Approximate values from a learned model for real and hypothetical materials (not first-principles results):

crystal	theory	n-type Schottky barrier height [eV]
Zr(0001) on YAlO3(001) (orthorhombic perovskite structure)	ML-r²SCAN+rVV10 with HSE06 band edges	2.61